# Output of a DFT surrogate for real and hypothetical materials

We ran ML-DFT-r2SCAN on YSc2Ga3Bi2O12 [P2_1/c] (remark: without LO-TO splitting) and found that its highest Γ-point phonon frequency is 737 cm⁻¹. When Ba2Ca6TeC3O16 [P2_1/c] is calculated with ML-r²SCAN+U (remark: without LO-TO splitting), the highest Γ-point phonon frequency is 1427 cm⁻¹. When Ca3Mn2O6 [P2/m] is calculated with ML-r²SCAN+U (remark: without LO-TO splitting), the highest Γ-point phonon frequency is 682 cm⁻¹. When NaYZnWO6 [P2_1] is calculated with ML-DFT-r2SCAN (remark: without LO-TO splitting), the highest Γ-point phonon frequency is 843 cm⁻¹. When CaHfCdS4 [Pbam] is calculated with ML-r²SCAN+rVV10 (remark: without LO-TO splitting), the highest Γ-point phonon frequency is 362 cm⁻¹. When AgZnFeF6 [P-31c] is calculated with ML-r²SCAN+U (remark: without LO-TO splitting), the highest Γ-point phonon frequency is 518 cm⁻¹. When CsAuO2 [Pmmm] is calculated with ML-DFT-r2SCAN (remark: without LO-TO splitting), the highest Γ-point phonon frequency is 601 cm⁻¹. We ran ML-DFT-r2SCAN on RbH2PO4 [Pna2_1] (remark: without LO-TO splitting) and found that its highest Γ-point phonon frequency is 2907 cm⁻¹. We ran ML-DFT-r2SCAN on Rb2Al3AgC6O18 [C2/c] (remark: without LO-TO splitting) and found that its highest Γ-point phonon frequency is 1617 cm⁻¹. When Lu3RhO6 [P-1] is calculated with ML-r²SCAN+U (remark: without LO-TO splitting), the highest Γ-point phonon frequency is 663 cm⁻¹. When RbAlSi2BiS7 [P21/c] is calculated with ML-DFT-r2SCAN (remark: without LO-TO splitting), the highest Γ-point phonon frequency is 620 cm⁻¹. When CaLa4Zn [P4/mmm] is calculated with ML-DFT-r2SCAN (remark: without LO-TO splitting), the highest Γ-point phonon frequency is 146 cm⁻¹. We ran ML-DFT-r2SCAN on Ho2Mn19P14 [P3m1] (remark: without LO-TO splitting) and found that its highest Γ-point phonon frequency is 410 cm⁻¹. We ran ML-DFT-r2SCAN on Ba8HfTi7O24 [I4/mmm] (remark: without LO-TO splitting) and found that its highest Γ-point phonon frequency is 777 cm⁻¹. We ran ML-r²SCAN+rVV10 on K2NaLiTh2S6 [Cmcm] (remark: without LO-TO splitting) and found that its highest Γ-point phonon frequency is 375 cm⁻¹. When Mg3NiO4 [Cmcm] is calculated with ML-r²SCANh (remark: without LO-TO splitting), the highest Γ-point phonon frequency is 602 cm⁻¹. We ran ML-r²SCAN+rVV10 on Ca3GeSe2S2 [R-3m] (remark: without LO-TO splitting) and found that its highest Γ-point phonon frequency is 284 cm⁻¹. When CaGa2O2(P2O7)2 [P2_1/c] is calculated with ML-r²SCAN+U (remark: without LO-TO splitting), the highest Γ-point phonon frequency is 1343 cm⁻¹. We ran ML-DFT-r2SCAN on YCu3Se3 [P-31m] (remark: without LO-TO splitting) and found that its highest Γ-point phonon frequency is 216 cm⁻¹. We ran ML-DFT-r2SCAN on Ac2TiP2N6 [R-3m] (remark: without LO-TO splitting) and found that its highest Γ-point phonon frequency is 998 cm⁻¹. When YAgTe2 [P-42_1m] is calculated with ML-r²SCANh (remark: without LO-TO splitting), the highest Γ-point phonon frequency is 168 cm⁻¹. We ran ML-DFT-r2SCAN on Ag2FeGeSe4 [Pmn2_1] (remark: without LO-TO splitting) and found that its highest Γ-point phonon frequency is 266 cm⁻¹. When CaClF [P4/nmm] is calculated with ML-DFT-r2SCAN (remark: without LO-TO splitting), the highest Γ-point phonon frequency is 359 cm⁻¹. We ran ML-r²SCAN+U on GeV2O7 [C2] (remark: without LO-TO splitting) and found that its highest Γ-point phonon frequency is 1036 cm⁻¹. We ran ML-r²SCAN+rVV10 on K6TaVSe8 [P3] (remark: without LO-TO splitting) and found that its highest Γ-point phonon frequency is 346 cm⁻¹. When Nb4Pt5Ge5 [I-4] is calculated with ML-DFT-r2SCAN (remark: without LO-TO splitting), the highest Γ-point phonon frequency is 267 cm⁻¹. We ran ML-DFT-r2SCAN on AgGeNbO5 [C2/c] (remark: without LO-TO splitting) and found that its highest Γ-point phonon frequency is 924 cm⁻¹. We ran ML-r²SCAN+U on HfAl3O9 [Cc] (remark: without LO-TO splitting) and found that its highest Γ-point phonon frequency is 1173 cm⁻¹. When SrAl2O4 [Cccm] is calculated with ML-r²SCAN+rVV10 (remark: without LO-TO splitting), the highest Γ-point phonon frequency is 920 cm⁻¹. When TaCOF7 [Cm] is calculated with ML-DFT-r2SCAN (remark: without LO-TO splitting), the highest Γ-point phonon frequency is 1718 cm⁻¹. We ran ML-r²SCAN+U on Na2FeH2F8 [C2/m] (remark: without LO-TO splitting) and found that its highest Γ-point phonon frequency is 3080 cm⁻¹. We ran ML-r²SCAN+rVV10 on Si6H6CaCl2Mo2O [Pc] (remark: without LO-TO splitting) and found that its highest Γ-point phonon frequency is 2290 cm⁻¹.